Surrogate-model predictions

{"compound": "AlN", "system": "+2 state of Si(i), wurtzite", "method": "ML-predicted HSE06", "energy barrier for diffusion (excluding formation) [eV]": 1.23}
{"compound": "Hf0.5Zr0.5O2 in hafnia's polar orthorhombic form, with Hf and Zr in alternate (001) planes", "system": "nearest-neighbor pair of an extra, interstitial N atom and Ta substituting for Hf", "method": "surrogate HSE06", "binding energy (positive if they attract) (Fermi level at the host's own trapped hole's level) [eV]": -0.93}
{"compound": "B4 ZnO", "system": "single P atom replacing Zn as a nearest neighbour of the As-on-O substitution", "method": "surrogate HSE06", "energy released by the reaction As_O(0) + P_Zn(+3) → As_O–P_Zn(+3) [eV]": 1.05}
{"compound": "monoclinic ZrO2", "system": "Se replacing an O atom paired with Si replacing a Zr atom", "method": "estimated HSE06", "remark": "shallow levels aren't counted", "transition level for +2/0 relative to the VBM [eV]": 1.8}
{"compound": "hexagonal BN", "system": "Li interstitial next to one C atom in place of a host N atom", "method": "estimated HSE06", "association energy for C_N(-1) + Li_i(+1) → C_N–Li_i(0) [eV]": 1.8}
{"compound": "α-Al2O3", "system": "substitutional Cl on the O site in the first coordination shell of one Sn atom in place of a host Al atom", "method": "estimated HSE06", "remark": "shallow levels aren't counted", "energy of the +2/0 transition below the conduction band bottom [eV]": 2.99}
{"compound": "HfO2", "space_group": "Pca21", "system": "C on Hf's site next to Na on Hf's site", "method": "ML-HSE06", "remark": "shallow levels aren't counted", "transition level below conduction band (-7/-8) [eV]": 0.01}
{"compound": "BAs", "space_group": "F-43m", "system": "migration of interstitial Ge, zinc-blende, charge +2", "method": "ML-r2SCAN", "rate-limiting migration barrier [eV]": 1.91}
{"compound": "sinoite (Si2N2O)", "system": "nearest-neighbour pair of the I-on-N substitution and Ni on the Si sublattice", "method": "surrogate HSE06", "neutral-state association energy [eV]": 6.86}
{"compound": "bulk 2H-WS2", "system": "Mo atom occupying a W site paired with a Fe interstitial", "method": "ML-estimated HSE06", "reaction energy gain for Mo_W(0) + Fe_i(0) → Mo_W–Fe_i(0) [eV]": -0.05}
{"compound": "α-quartz SiO2", "system": "complex of Ca on the Si site and a Li atom at an interstitial site", "method": "surrogate HSE06", "remark": "shallow levels aren't counted", "ε(+1/0) referenced to the valence band edge [eV]": 1.46}
{"compound": "diamond", "system": "Be on C's site next to Bi on C's site", "method": "surrogate HSE06", "neutral complex dissociation energy [eV]": 6.5}